{"formula": "Sr₂Si₂Sn₂H₈O₁₃", "sg": "Pmc2₁, #26", "xc": "ML-r2SCAN+rVV10", "volume [Å³/atom]": 10.9}
{"formula": "MgBeNi", "sg": "Pnma, #62", "xc": "ML-r2SCAN", "interband ε2 (2 eV)": 18.0}
{"formula": "Sc₂PtB₆", "sg": "Pbam, #55", "case": "neutral scandium vacancy (V(Sc)), scandium chemical potential at its upper limit", "xc": "ML-r2SCAN", "change of net moment [μB]": 0.00}
{"formula": "Ag₃Fe", "sg": "Cm, #8", "xc": "ML-r2SCAN", "cohesive energy [eV/atom]": 3.15}
{"formula": "Rb2Be3SiAs4", "sg": "C222", "xc": "ML-r2SCAN shifted to the HSE06 gap", "direct absorption at 589 nm [per μm]": 1.6}
{"formula": "monazite-type strontium selenate", "case": "for T = 300 K", "xc": "ML-r2SCAN", "lattice thermal conductivity [W/(m K)]": 1.44}
{"formula": "Ta3Pd2Pt3", "sg": "Immm", "xc": "ML-r2SCAN", "bulk over shear modulus": 2.60}
{"formula": "Ge₂Ir", "sg": "C2/m, #12", "xc": "ML-r2SCAN", "log moment slope with log volume": 1.54}